These calculated values have been blurred a little, so none is exact

crystal	symmetry	system	theory	remark	result
zircon-type HfSiO4	-	F on O's site next to N on O's site	approximate HSE06	F_O–N_O(+5) may not be converged; the host may rearrange around F_O–N_O(+5); N_O(+5) may not be converged; the host may rearrange around N_O(+5)	equilibrium binding energy at the valence band's top -2.29 eV
HfZrO4	Pc	nearest-neighbor pair of a Sc_Hf substitution and N substituting for O, an ordered alloy	approximate HSE06	-	transition level above valence band (0/-2) 1.87 eV
β-Ga2O3	-	nearest-neighbor pair of a chlorine atom occupying an oxygen site and a calcium atom occupying a gallium site	approximate HSE06	-	complex binding energy, Ca_Ga(0) + Cl_O(+1) → Ca_Ga–Cl_O(+1) -0.03 eV
cubic diamond (C)	-	substitutional Al on the C site in the first coordination shell of a single Be atom replacing C	approximate HSE06	-	0/-1 ionization level above the VBM 0.71 eV